Machine-learned estimates follow: all values approximate what the named method would give, and none is a calculation or measurement. Some random noise has been added.

The table lists the ML-HSE06 trapping energy (energy released when the neutral cluster binds one more neutral interstitial) for a single Cl interstitial attached to the dopant-decorated vacancy InV in Si (Fd-3m) as 3.1 eV.
According to ML-HSE06, the binding energy of the added interstitial for the defect in Ge made by adding the Al_i defect to the vacancy-centred C4V cluster (remark: all defects neutral) equals 6.0 eV.
The ML-HSE06 data give the capture energy (drop in energy on adding one neutral interstitial to the neutral cluster) for one Hf atom in an interstitial position added to a monovacancy with four Bi substituted in its first shell in silicon as about 0.8 eV.
If ML-HSE06 is used for Pt occupying one Si site with a single Se atom replacing Ge as its nearest neighbour in SiGe (F-43m), the resulting neutral-pair binding energy is about 2.3 eV.
The ML-HSE06 data give the defect-pair binding energy for Pd on the Ge sublattice and an extra Ti atom between lattice sites side by side in Ge (Fd-3m) (remark: all defects neutral) as 1.92 eV.
Result for the defect in germanium made by adding an interstitial Li atom to a vacancy with four C on neighbouring lattice sites, ML-HSE06 level, neutral-interstitial binding energy: 2.6 eV.
With exchange and correlation described by ML-HSE06, the defect binding energy (pair and separate parts all uncharged, positive means bound) for Cu at a site normally held by Ge adjacent to one vanadium atom in place of a host Si atom in SiGe is 1.7 eV.
Property: pairwise binding energy; system: a single Pt atom replacing Ge directly beside the Pt_Ge substitutional defect in Ge (Fd-3m) (remark: all defects neutral); ML-HSE06 value: about 0.2 eV.
Entry for germanium containing a single In atom replacing Ge and Au occupying one Ge site as nearest neighbours: ML-HSE06 pair binding energy (neutral charge states, negative if unbound) = about 0.3 eV.
For an extra Pt atom between lattice sites directly beside the Sr_Ge substitutional defect in SiGe, ordered as zinc blende (the real alloy is random), the binding energy (drop in energy from two distant neutral defects to one neutral pair) expected from ML-HSE06 is 3.13 eV.
The ML-HSE06 functional places the incremental binding energy (separate cluster and interstitial minus the combined complex, all neutral) for the S_i defect held at the dopant-decorated vacancy AsV in silicon at about 4.8 eV.
Note on an extra Ti atom between lattice sites bound to a single Bi4V defect in Si: incremental binding energy (separate cluster and interstitial minus the combined complex, all neutral) with ML-HSE06 is 0.53 eV.
ML-HSE06 predicts the pairwise binding energy for one Nb atom in an interstitial position directly beside substitutional Au on the Ge site in germanium (remark: all defects neutral) to be 1.7 eV.
In ML-HSE06, the interstitial binding energy (relative to the existing neutral cluster and a distant neutral interstitial, positive if bound) associated with the B3V complex in Si with the Cr interstitial attached is 3.0 eV.
